## a-Ti0.6Si0.29Al0.11O1.95
ML-r2SCAN results
remark: a learned potential made the glass
per-atom formation energy: -2.94 eV per atom

## gallium-arsenic-selenium glass (18 at.% Ga, 21 at.% As and 61 at.% Se)
ML-r2SCAN+D3 results
remark: a learned potential made the glass
per-atom formation energy: -0.26 eV per atom